Estimates from a network trained on simulations for real and hypothetical materials.

Calculations on GaSbSeS2 in Cmc21, #36 with ML-DFT-r2SCAN yield a double refraction of 0.62. Calculations on CaSnRuO6 in P-42m, #111 with ML-r²SCAN+U yield a slope of E_g versus pressure of -3 meV/GPa. Calculations on Li3Cr2(AsO4)3 in Ia-3d with ML-r²SCAN+U yield a T_ord (mean field) of 14 K. Calculations on Ba4SnAs4 in P42/nmc, #137 with ML-r²SCAN+rVV10 and r²SCAN yield an infrared intensity sum of 2467 km/mol. Calculations on NaSmSe2 in R-3m with ML-r²SCAN+rVV10 shifted to the HSE06 gap yield a birefringence at a wavelength of 589 nm of 0.19. Calculations on LiBaScSe3 in Cmcm, #63 with ML-r²SCAN+rVV10 yield an energy offset between the first and second valence bands of 0.03 eV. With ML-r²SCAN+rVV10, we obtain for ZnNi3S4 in Pca21, #29 a modulus of the electron spin polarization P(E_F) of 1 %. With ML-DFT-r2SCAN, we obtain for Nb4VNiC4 in C2/m, #12 an interband imaginary permittivity ε″ at 1.5 eV of 30. With ML-DFT-r2SCAN, we obtain for Zr5CoCu4 in P4/mmm, #123 a reflectivity at 550 nm of 47 %. With ML-DFT-HSE06, we obtain for GdLaFe2O6 in Pmn21, #31 an E(lowest non-FM order) − E(FM) of -153 meV per magnetic atom. Calculations on K6Li6Cd3In6Pt5O28 in P2, #3 (calculated at 300 K) with ML-DFT-r2SCAN yield an isochoric volumetric heat capacity of 2.6 MJ/(m³ K). Calculations on Zr3Ni5Te5Se2 in P4/mmm with ML-DFT-r2SCAN yield an interband imaginary permittivity ε″ at 5 eV of 7.5.